Estimates, from a fitted model

Columns: ML-estimated band gap [eV]; ML-estimated Debye temperature [K]
AgSb(PTe₃)₂: 0.89 155
Ga₀.₆Al₀.₄N₅O₁₄: 4.21 283
Rb₀.₈Li₀.₂I: 5.41 117
As0.02CsF7Sb1.98: 4.97 181
SrFe2(VO4)2: 1.58 389
Ba₄Mn₃B₂.₈₈Zn₀.₁₂CO₁₅: 2.31 370
Gd₀.₆Sc₁.₄Se₃: 1.10 267
KYb₀.₉₈In₀.₀₂CuAs₂O₈: 2.92 329
Zn₃Se₄I₂O₁₀: 4.12 229
CsTbNiSe₃O₁₀: 3.90 279
Si₀.₂Sn₀.₈S₂: 2.57 214
BiP3(BaO4)3: 4.01 322
CaPbO3: 2.32 380
CsBiAs₂Se₆: 1.11 147
P₂Tl₄S₁₁: 2.31 158
Na₂Pt₀.₈Mn₀.₂GeS₄ (Pmn2₁): 1.98 227
EuZn2P0.04As1.96: 1.10 271
MnPt₃F₆: 1.88 226
In₀.₈₇Al₀.₁₃P: 1.68 315
PrP₂TlS₆ (P2₁): 2.76 210
Be₃Bi₂Si₆O₁₈: 4.92 508
Ti0.85Ge0.15Se2: 0.19 235
SrCaP₄O₁₂: 7.86 460
Ga2Ag2Se6Ge: 1.96 202